C18H15IO2S (P2_1) by ML-r²SCAN+rVV10 -> predicted E_gap 2.94 eV
Ho2Co2Sn (Cmmm) by ML-r2SCAN (remark: 4f levels left out) -> predicted E_gap 0.00 eV